{"compound": "trigonal Ba₃NiTa₂O₉", "space_group": "No. 164", "method": "ML-r²SCAN+U", "highest Γ-point LO phonon wavenumber [cm^-1]": 809}